| Formula | Symmetry | Method | Longitudinal sound speed [km/s] |
|---|---|---|---|
| Cs$_2$SOF$_4$ | Cmcm, no. 63 | ML-r2SCAN meta-GGA | 2.9 |
| PdIr$_2$Ni$_8$Nb | F$\bar{4}$3m, no. 216 | ML-r2SCAN meta-GGA | 5.7 |
| Y2PtAg | Cmmm | ML-r2SCAN meta-GGA | 3.8 |
| Pt$_{15}$Ni$_5$In$_4$Zn$_4$ | Ima2, no. 46 | ML-r2SCAN meta-GGA | 4.3 |
| V$_2$SrMgO$_7$ | C2, no. 5 | ML-r2SCAN meta-GGA | 5.9 |
| IrNb$_{36}$Si$_{23}$ | P31m, no. 157 | ML-r2SCAN meta-GGA | 7.0 |
| La2PdSn6 | Cmmm | ML-r2SCAN meta-GGA | 3.9 |
| BaLa$_2$PdSb$_2$Sn$_3$ | Amm2, no. 38 | ML-r2SCAN meta-GGA | 3.5 |
| SnWHf$_6$ | Pm$\bar{3}$, no. 200 | ML-r2SCAN meta-GGA | 3.7 |
| As$_4$MnSe$_7$ | C2/m, no. 12 | ML-r2SCAN+rVV10 | 3.4 |
| Pb$_4$NiFeBa$_2$ | Amm2, no. 38 | ML-r2SCAN meta-GGA | 2.8 |
| CuGa$_3$Ba | Pm$\bar{3}$m, no. 221 | ML-r2SCAN meta-GGA | 4.0 |
| PtMgF$_6$ | R$\bar{3}$, no. 148 | ML-r2SCAN+U | 3.7 |
| TiLaGe$_2$ | Cmcm, no. 63 | ML-r2SCAN meta-GGA | 5.0 |
| Ca$_3$LaAl$_3$Ge$_6$Mo | C222, no. 21 | ML-r2SCAN meta-GGA | 5.2 |
| Sr$_5$S$_6$O$_{18}$Cl$_2$ | Amm2, no. 38 | ML-r2SCAN+U+rVV10 | 4.6 |